Surrogate-model predictions

1. α-Al2O3 (R-3c), Mg on Al's site next to Sb on Al's site: ML-estimated DFT-HSE06 binding energy of the complex for (Mg(Al)–Sb(Al))[3−] from Mg(Al)[1−] + Sb(Al)[2−] (energy released on pairing) -0.58 eV
2. monoclinic hafnium(IV) oxide, (N(O) + V(Hf)) complex: ML-predicted DFT-HSE06 (remark: shallow levels aren't counted) (1+/2−) thermodynamic transition level above the valence band edge 2.68 eV